A fitted model's guesses for real and hypothetical materials:

With ML-r2SCAN+U, we obtain for Ba$_3$Nd$_2$Cr$_2$Ti$_3$O$_{15}$ [Cmmm, No. 65] an energy offset of the next same-spin conduction band of 0.0 eV.
Calculations on Li$_3$CeY$_2$S$_6$ [C2/m, No. 12] with ML-r2SCAN+rVV10 yield an energy offset of the next same-spin conduction band of 0.2 eV.
Calculations on Cs$_2$NpO$_2$(SeO$_4$)$_2$ [P2$_1$/c, No. 14] with ML-r²SCAN yield an energy offset of the next same-spin conduction band of 0.0 eV.
Calculations on Na2PbNpF8 [Pmmm] with ML-r²SCAN yield an energy offset of the next same-spin conduction band of 0.0 eV.
With ML-r2SCAN+rVV10, we obtain for Np$_6$TcCl$_{10}$ [P1, No. 1] an energy offset of the next same-spin conduction band of 0.0 eV.
With ML-r²SCAN, we obtain for BiCr2PO6 [R3] an energy offset of the next same-spin conduction band of 0.3 eV.
Calculations on CuMgCaF$_6$ [P4$_2$nm, No. 102] with ML-r²SCAN yield an energy offset of the next same-spin conduction band of 0.0 eV.
With ML-r2SCAN+U, we obtain for Ba$_4$NiCl$_2$O$_{12}$ [R$\bar{3}$m, No. 166] an energy offset of the next same-spin conduction band of 0.1 eV.
Calculations on neptunium(III) chloride [P6$_3$/m, No. 176] with ML-r2SCAN+rVV10 yield an energy offset of the next same-spin conduction band of 0.0 eV.
Calculations on Mn$_2$Mo$_3$PtW$_3$O$_{18}$ [P$\bar{3}$1c, No. 163] with ML-r2SCAN+U yield an energy offset of the next same-spin conduction band of 0.0 eV.
With ML-r2SCAN+U, we obtain for Hg$_3$MnS$_2$F$_6$ [P$\bar{3}$m1, No. 164] an energy offset of the next same-spin conduction band of 0.2 eV.
With ML-r²SCAN, we obtain for RaNaEuTi$_2$O$_7$ [P$\bar{1}$, No. 2] an energy offset of the next same-spin conduction band of 0.1 eV.
With ML-r2SCAN+rVV10, we obtain for Ba$_2$HfSiNi$_2$Se$_8$ [P$\bar{1}$, No. 2] an energy offset of the next same-spin conduction band of 0.1 eV.
With ML-r²SCAN, we obtain for Na$_5$CoO$_2$Se [P4/mmm, No. 123] an energy offset of the next same-spin conduction band of 0.2 eV.
With ML-r²SCAN, we obtain for Ba2Fe2Si4O13 [C2/c] an energy offset of the next same-spin conduction band of 0.0 eV.
With ML-r2SCAN+rVV10, we obtain for Li$_3$CeY$_2$Te$_6$ [C2/m, No. 12] an energy offset of the next same-spin conduction band of 0.1 eV.
With ML-r2SCAN+U, we obtain for Ca$_3$CoRhO$_6$ [R$\bar{3}$c, No. 167] an energy offset of the next same-spin conduction band of 0.0 eV.
With ML-r²SCAN, we obtain for Y2Ag2USe6 [C2/m] an energy offset of the next same-spin conduction band of 0.1 eV.
With ML-r2SCAN+U+rVV10, we obtain for SbFeF$_6$ [C2/m, No. 12] an energy offset of the next same-spin conduction band of 0.1 eV.
With ML-r²SCAN, we obtain for Eu$_2$Cu$_2$O$_5$ [P4$_2$/m, No. 84] an energy offset of the next same-spin conduction band of 0.0 eV.
Calculations on O12H8CuN10 [P21/c] with ML-r2SCAN+rVV10 yield an energy offset of the next same-spin conduction band of 0.0 eV.
Calculations on BaLaCuFeO$_5$ [P4mm, No. 99] with ML-r2SCAN+U yield an energy offset of the next same-spin conduction band of 1.6 eV.
With ML-r2SCAN+rVV10, we obtain for K$_2$SrNpS$_4$ [P2/m, No. 10] an energy offset of the next same-spin conduction band of 0.0 eV.
Calculations on AcNiO2(O2) [P-1] with ML-r2SCAN+U yield an energy offset of the next same-spin conduction band of 0.3 eV.
With ML-r2SCAN+U+rVV10, we obtain for C$_8$H$_{16}$CoO$_{12}$ [P$\bar{1}$, No. 2] an energy offset of the next same-spin conduction band of 0.2 eV.
With ML-r2SCAN+rVV10, we obtain for Na$_4$U$_3$AlCu$_3$AgSe$_{12}$ [C222$_1$, No. 20] an energy offset of the next same-spin conduction band of 0.0 eV.
Calculations on MnTiPO$_6$ [P4$_2$nm, No. 102] with ML-r2SCAN+U yield an energy offset of the next same-spin conduction band of 0.0 eV.
Calculations on Li$_2$CoSe$_2$ [Ibam, No. 72] with ML-r²SCAN yield an energy offset of the next same-spin conduction band of 0.0 eV.
With ML-r²SCAN, we obtain for Mn2VF6 [P21/c] an energy offset of the next same-spin conduction band of 1.1 eV.
Calculations on K$_7$Fe$_2$O$_8$ [R32, No. 155] with ML-r2SCAN+U yield an energy offset of the next same-spin conduction band of 0.0 eV.
With ML-r2SCAN+U, we obtain for BeVF6 [C2] an energy offset of the next same-spin conduction band of 0.0 eV.
Calculations on RbBeVCl6 [C2] with ML-r2SCAN+U+rVV10 yield an energy offset of the next same-spin conduction band of 1.5 eV.